Neural-network predictions for real and hypothetical materials (not simulated directly).

[ML-r2SCAN] Ti2TaPd3 in Cmmm: ρλ along the worst axis = 12.5 ×10⁻¹⁶ Ω m²